Estimates for ideal, clean interfaces

Compound  Theory  Remark  Interfacial work of separation [J m-2]
film of Fd-3m LuIr2(111) on P63/mmc MoS2(0001)  ML-r2SCAN+rVV10  this method failed a lab check: work of separation  1.78
film of I4/mmm WSi2(101) on Pm-3m NdHg(110)  ML-r2SCAN+rVV10  -  2.54
film of Im-3m Nb(110) on Pm-3m LuMg(100)  ML-r2SCAN+rVV10  -  2.9
film of P63/mmc Pr(0001) on P-3m1 Co2AlSi2(0001)  ML-r2SCAN+rVV10  -  3.73
film of P6222 NbGe2(10-10) on Pm-3m Ni3Ge(110)  ML-r2SCAN+rVV10  -  4.36
P-3m1 TiTe2(0001) on I4/mmm La2BiO2(103)  ML-r2SCAN+rVV10  -  0.68
film of Pm-3m TbMg(100) on P63/mmc Re(10-11)  ML-r2SCAN+rVV10  -  3.72
film of Fm-3m Al(110) on Pnma LaFeO3(100)  ML-r2SCAN+rVV10  this method failed a lab check: work of separation  1.83